Compound; Space group; System; Functional; Remark; Result
Cu₂CdSiTe₄(001)/NaH(100); -; -; ML-r2SCAN+rVV10; this method failed a lab check; W_sep 0.5 J m⁻²
cubic perovskite SrMnO₃; -; neutral missing O atom, O-rich conditions; ML-DFT (r2SCAN); -; defect formation enthalpy ΔHf 2.0 eV
film of CuAl₂(110) on Ge(111); -; -; ML-r2SCAN+rVV10 with HSE06 band edges; this method failed a lab check; Schottky barrier height for electrons 0.7 eV
KCd(CO₂)₃; R3; -; ML-hybrid DFT (HSE06); -; clamped-ion dielectric permittivity ε(∞) 2.5
In₈Se₇S₅; Imm2; -; ML-r2SCAN+rVV10; -; ΔHf -0.7 eV per atom
Bi₂NiTcO₆; C2/c; (131) facet, from the bulk band edges; ML-DFT (r2SCAN); -; ionization potential (IP) 5.0 eV
interface between crystalline Re and SiO₂; -; -; ML-DFT (r2SCAN); a learned potential made the glass; unrelaxed work of separation 1.1 J m⁻²
Cd3AsO4(BO3); Pm; -; ML-DD-r2SCANH with spin-orbit coupling; -; estimated energy gap 4.6 eV
Li₅GaO₄; I4̄; -; ML-DFT (r2SCAN); -; estimated energy gap 5.0 eV
ThRh₃(100)/BaS(100); -; -; ML-r2SCAN+rVV10; this method failed a lab check; W_sep 1.7 J m⁻²
MnGa(110)/HfSiO₄(100); -; -; ML-r2SCAN+rVV10; this method failed a lab check; W_sep 0.9 J m⁻²
EuSi2 on GaP(001); -; -; ML-r2SCAN with HSE06 band edges; this method failed a lab check; Schottky barrier height for electrons 1.1 eV
La10Ga7Ni14Ge8Pt8; I-43m; -; ML-hybrid DFT (HSE06); -; estimated energy gap 0.0 eV
H7C8N; P42/m; -; ML-DFT (r2SCAN); -; static relative permittivity 3.6
U₃Cd₆Ag₁₁O₂₀; P3̄1m; Ag-on-Cd antisite; ML-hybrid DFT (HSE06); further charges may be stable; E(+1/0) - E_VBM 0.2 eV
InP/In0.25Al0.125Ga0.625As on GaAs(001); -; -; ML-HSE06+SOC; this method failed a lab check; valence band offset Ev(InP) − Ev(In₀.₂₅Al₀.₁₂₅Ga₀.₆₂₅As) -0.3 eV
Y6Sn2BiTe3; C2/m; -; ML-r2SCAN+rVV10; -; ΔHf -1.3 eV per atom
Sr2Np6SiTe2Se12; P21/m; -; ML-r2SCANh; -; ΔHf -1.8 eV per atom
HfC/Si(110) metal-semiconductor junction; -; -; ML-r2SCAN with HSE06 band edges; this method failed a lab check; Schottky barrier height for electrons 0.4 eV
monolayer WSe2 on TiN(100); -; -; ML-r2SCAN+rVV10; -; unrelaxed work of separation W_sep 0.6 J m⁻²
CuGaSi₂N₄; Pc; -; ML-DFT (r2SCAN); -; estimated energy gap 2.1 eV
interface of CdSe₀.₉₃₇₅Te₀.₀₆₂₅ with GaSb, strained to In₀.₅₃₅Al₀.₄₆₅As (110); -; -; ML-HSE06+SOC; this method failed a lab check; conduction band offset Ec(GaSb) − Ec(CdSe₀.₉₃₇₅Te₀.₀₆₂₅) 0.7 eV
AuCuSb; F4̄3m; (110) facet; ML-RPBE; -; Ead of H using RPBE 0.2 eV
Y₂AgTa; Fm3̄m; -; ML-DFT (r2SCAN); -; resistivity ρ at 300 K 61 uOhm cm